Approximate values: calculated results with some random noise added.

With exchange and correlation described by approximate r²SCAN+rVV10 with HSE06 band edges, the Ec(C) - Ec(InGaSb₂) for Fd-3m C(110) on P-4m2 InGaSb2(100) [zincblende (110)] is about 5.13 eV.
Based on approximate r²SCAN+rVV10 with HSE06 band edges, the Ec(Si) - Ec(SnF₃) for the Fd-3m Si(100)/Fm-3m SnF₃(100) interface is estimated at -0.28 eV.
The entry for Fm-3m Li2O(111) on R-3m Sb2Te3(0001) records the approximate r²SCAN+rVV10 with HSE06 band edges Ec(Li₂O) - Ec(Sb₂Te₃) as about 5.98 eV.
The value we adopt for the approximate r²SCAN+rVV10 with HSE06 band edges Ec(C) - Ec(Pb₃O₄) of the Fd-3m C(110)/Pbam Pb₃O₄(100) interface is about 2.92 eV.
In the case of the P-3m1 SrMg₂N₂(0001)/4H SiC(0001)A interface, the Ec(SrMg₂N₂) - Ec(SiC) from approximate r²SCAN+rVV10 with HSE06 band edges is -1.16 eV.
Note on I4mm BaSrTi2O6(110) [perovskite (100)] on R-3 BiI3(01-12): Ec(BaSrTi₂O₆) - Ec(BiI₃) with approximate r²SCAN+rVV10 with HSE06 band edges is about -0.46 eV.
For the Ec(MgAl₂O₄) - Ec(GeO₂) for the Fd-3m MgAl₂O₄(111)/P3₁21 GeO₂(10-10) interface, the approximate r²SCAN+rVV10 with HSE06 band edges value is about 2.96 eV.
Entry for F-43m CdS(111)A on P-62m CaAgP(10-10): approximate r²SCAN+rVV10 with HSE06 band edges Ec(CdS) - Ec(CaAgP) = about 0.38 eV.
The approximate r²SCAN+rVV10 with HSE06 band edges result for the Ec(AlN) - Ec(Sr₂Sn) of P63mc AlN(11-20) on Pnma Sr2Sn(100) is 1.75 eV.
In this work, the Ec(MoS₂) - Ec(Ag₂MoO₄) for R3m MoS2(0001) on Fd-3m Ag2MoO4(111) at the approximate r²SCAN+rVV10 with HSE06 band edges level is -2.1 eV.
Density functional theory with approximate r²SCAN+rVV10 with HSE06 band edges puts the Ec(Sr₃SiO₅) - Ec(WS₂) for P4/ncc Sr3SiO5(110) on P63/mmc WS2(0001) at 4.6 eV.
We consider the Fm-3m ScN(100)/F-43m ErAuSn(100) interface (remark: 4f levels left out), for which the approximate r²SCAN+rVV10 with HSE06 band edges Ec(ScN) - Ec(ErAuSn) is -0.36 eV.
In approximate r²SCAN+rVV10 with HSE06 band edges, the Ec(AlF₃) - Ec(ScAlN₂) associated with the R-3c AlF₃(10-14)/Pmc2₁ ScAlN₂(110) [wurtzite (10-10)] interface is about 2.5 eV.
Within the approximate r²SCAN+rVV10 with HSE06 band edges approximation, the Ec(La₂O₂Te) - Ec(SrBi₂O₄) for the I4/mmm La₂O₂Te(103)/C2/m SrBi₂O₄(100) interface takes the value about 1.43 eV.
With the approximate r²SCAN+rVV10 with HSE06 band edges functional, the Ec(SiSe₂) - Ec(Bi₂Te₃) for Ibam SiSe2(100) on R-3m Bi2Te3(0001) works out to 1.4 eV.
[approximate r²SCAN+rVV10 with HSE06 band edges] The Ec(TiPtGe) - Ec(PbTiO₃) for the F-43m TiPtGe(110)/P4mm PbTiO₃(100) interface is about 1.3 eV.
For a system consisting of F-43m InSb(111)A on R-3m MgB9N(0001), the approximate r²SCAN+rVV10 with HSE06 band edges Ec(InSb) - Ec(MgB₉N) is about -1.4 eV.
